{"formula": "Ca₂La₈Al", "sg": "P4/mmm, No. 123", "xc": "ML-r2SCAN meta-GGA", "real dielectric function ε1(633 nm)": -12.2}
{"formula": "La2Rh3GeSi4", "sg": "P-4m2", "xc": "ML-r2SCAN meta-GGA", "real dielectric function ε1(633 nm)": -1.2}
{"formula": "ScZnFeAu", "sg": "P4/mmm, No. 123", "xc": "ML-r2SCAN meta-GGA", "real dielectric function ε1(633 nm)": -5.8}
{"formula": "Sb8P3Te4S", "sg": "R-3m", "xc": "ML-r2SCAN+rVV10", "real dielectric function ε1(633 nm)": -9.8}
{"formula": "Cr₂HfO", "sg": "P6₃/mmc, No. 194", "xc": "ML-r2SCAN meta-GGA", "real dielectric function ε1(633 nm)": 5.8}
{"formula": "V₅Cr₄Ni", "sg": "P4/mmm, No. 123", "xc": "ML-r2SCAN meta-GGA", "real dielectric function ε1(633 nm)": 12.9}
{"formula": "TaTh₃Mo₈", "sg": "R3, No. 146", "xc": "ML-r2SCAN meta-GGA", "real dielectric function ε1(633 nm)": -2.7}
{"formula": "La2RhFeZn", "sg": "P-3m1", "xc": "ML-r2SCAN meta-GGA", "real dielectric function ε1(633 nm)": -1.3}
{"formula": "Ta₃SiTe₃S₂", "sg": "R3̄m, No. 166", "xc": "ML-r2SCAN+rVV10", "real dielectric function ε1(633 nm)": 9.7}
{"formula": "BaYPdTe₃", "sg": "Cmcm, No. 63", "xc": "ML-r2SCAN+rVV10", "real dielectric function ε1(633 nm)": 7.9}
{"formula": "La₆AsN₅", "sg": "C2/m, No. 12", "xc": "ML-r2SCAN+rVV10", "real dielectric function ε1(633 nm)": 7.6}
{"formula": "Hf2MnZn", "sg": "P4/mmm", "xc": "ML-r2SCAN meta-GGA", "real dielectric function ε1(633 nm)": 14.3}
{"formula": "Y5As4P", "sg": "I4/m", "xc": "ML-r2SCAN meta-GGA", "real dielectric function ε1(633 nm)": 8.6}
{"formula": "Ca3CuIr3", "sg": "Cmcm", "xc": "ML-r2SCAN meta-GGA", "real dielectric function ε1(633 nm)": 2.8}
{"formula": "YMo₂Al₄", "sg": "I4/mmm, No. 139", "xc": "ML-r2SCAN meta-GGA", "real dielectric function ε1(633 nm)": 2.4}
{"formula": "MgNi4P3", "sg": "P4/mmm", "xc": "ML-r2SCAN meta-GGA", "real dielectric function ε1(633 nm)": 0.7}
{"formula": "Cu₂Se₃", "sg": "P2/m, No. 10", "xc": "ML-r2SCAN+rVV10", "real dielectric function ε1(633 nm)": 1.2}
{"formula": "YCuZnSi₂", "sg": "I4̄m2, No. 119", "xc": "ML-r2SCAN meta-GGA", "real dielectric function ε1(633 nm)": 5.1}
{"formula": "CoB₂", "sg": "Immm, No. 71", "xc": "ML-r2SCAN meta-GGA", "real dielectric function ε1(633 nm)": 6.2}
{"formula": "Zr₂HgPoGePd", "sg": "P2₁/m, No. 11", "xc": "ML-r2SCAN+rVV10", "real dielectric function ε1(633 nm)": 7.6}
{"formula": "Rh₂GaGe", "sg": "P4/mmm, No. 123", "xc": "ML-r2SCAN meta-GGA", "real dielectric function ε1(633 nm)": 1.5}
{"formula": "La₂ZnSnN", "sg": "P2₁/m, No. 11", "xc": "ML-r2SCAN+rVV10", "real dielectric function ε1(633 nm)": 6.8}
{"formula": "Li₇Tl₂", "sg": "P3̄m1, No. 164", "xc": "ML-r2SCAN meta-GGA", "real dielectric function ε1(633 nm)": -8.5}
{"formula": "YbRh₄Sn₈", "sg": "I4/mmm, No. 139", "xc": "ML-r2SCAN meta-GGA", "real dielectric function ε1(633 nm)": 4.3}
{"formula": "Y₂HfScZn₂Rh₆", "sg": "P6₃/mmc, No. 194", "xc": "ML-r2SCAN meta-GGA", "real dielectric function ε1(633 nm)": -1.9}
{"formula": "LaCu4Si", "sg": "P-3m1", "xc": "ML-r2SCAN meta-GGA", "real dielectric function ε1(633 nm)": -5.6}
{"formula": "YNi₅Ga₂", "sg": "Immm, No. 71", "xc": "ML-r2SCAN meta-GGA", "real dielectric function ε1(633 nm)": -10.6}
{"formula": "La2Pd4VNi3", "sg": "P-4m2", "xc": "ML-r2SCAN meta-GGA", "real dielectric function ε1(633 nm)": -2.0}
{"formula": "PPtGa", "sg": "C2/m, No. 12", "xc": "ML-r2SCAN meta-GGA", "real dielectric function ε1(633 nm)": 5.3}
{"formula": "Y2In2Sn", "sg": "Cmmm", "xc": "ML-r2SCAN meta-GGA", "real dielectric function ε1(633 nm)": -2.0}
{"formula": "La₇AgMn₈O₂₃", "sg": "Amm2, No. 38", "xc": "ML-r2SCAN+U", "real dielectric function ε1(633 nm)": 2.2}
{"formula": "Ba₁₂Sc₂₁Nb₂₁Ag₈Sn₇Au₅", "sg": "P4mm, No. 99", "xc": "ML-r2SCAN meta-GGA", "real dielectric function ε1(633 nm)": 0.2}